Task: estimate the ML-r²SCAN+rVV10 result for amorphous C50Nb32La10Ba8 oxide (remark: a learned potential made the glass).
Answer: formation energy per atom (E_form) -2.7 eV per atom

Q: What does ML-r²SCAN give for a-Fe–Al–Ti (78 at.% Fe, 17 at.% Al and 5 at.% Ti) (remark: a learned potential made the glass; the modulus is about 15% above a fully relaxed glass's)?
A: The modulus of elasticity is 139 GPa.

Task: estimate the ML-RPBE result for the (010) surface of W2Te3Se [P21/m].
Answer: adsorption energy of OH calculated with the RPBE functional -0.3 eV

Q: What does ML-r²SCAN+rVV10 give for PdY2Ge(100) surface [Fm-3m, #225]?
A: The work function is 3.8 eV.